Hf1 Rb2 Te3 (C2/m), carriers: electrons by ML-HSE06 with spin-orbit coupling where it matters, over all directions -> electron band mass 0.9 m0
S2 Se2 Si1 Sr2 (Ama2) by ML-r2SCAN+rVV10 -> bulk modulus B<sub>0</sub> 41 GPa
Be3 Mg1 (P6<sub>3</sub>/mmc) by ML-PBEsol -> bulk resistivity at room temperature 8 uOhm cm
Cr1 Nb1 O6 W1 (P4<sub>2</sub>nm), Cr and Nb on each other's sites, charge: 0 by ML-r2SCAN+U -> E<sub>f</sub> (close antisite pair) 0.1 eV
Li5CdBrO7 (C2/m) by ML-HSE06 -> optical permittivity ε<sub>opt</sub> 3.3
film of Sn<sub>3</sub>Ni on a-ZrO<sub>2</sub>, with 4.5 interfacial O atoms per nm² by ML-r2SCAN (remark: a learned potential made the glass) -> rigid work of separation 2.3 J m-2
N1 Ta1 Ti1 (010) (Cmmm) by an ML model of the study of adsorption in HSE06+D4 (starting from r2SCAN's structures) -> ΔE_N* (HSE06+D4) -2.3 eV
Al1 Ca1 Ga1 O4 (R3m) by ML-r2SCAN -> direction-averaged coefficient of linear thermal expansion (CLTE) at 300 K 6 ppm/K
film of Pt<sub>3</sub>Mn on a-Al<sub>2</sub>O<sub>3</sub> by ML-r2SCAN (remark: a learned potential made the glass) -> rigid work of separation 1.4 J m-2
PtO (P213) by ML-r2SCAN -> direction-averaged coefficient of linear thermal expansion (CLTE) at 300 K 5 ppm/K
Na2Rh3W (P4/mmm), (102) surface by ML-r2SCAN -> work function φ 3.2 eV
cubic BaF<sub>2</sub>(111)/cubic VFeSb(110) interface by ML-r2SCAN+rVV10 (remark: this method failed a lab check) -> ideal work of separation (W<sub>sep</sub>) 0.9 J m-2
Cu4 Ge4 O18 S6 Te3 W1 (22-1) (C2/c) by ML-r2SCAN -> ionization potential 5.9 eV
α-aluminum, dilute Au solute by ML-r2SCAN -> enthalpy of solution from the pure element -0.5 eV
interface between a-Al<sub>0.5</sub>Si<sub>0.5</sub>N<sub>1.17</sub> and single-layer MoSe<sub>2</sub> by ML-r2SCAN with hybrid band edges (remark: a learned potential made the glass; this method failed a lab check) -> ΔE<sub>c</sub> (insulator relative to the semiconductor) 1.3 eV
Sb3Pt on amorphous Al2O3 with 4.5 O/nm² between them by ML-r2SCAN (remark: a learned potential made the glass; this method failed a lab check) -> effective work function (EWF) 5.3 eV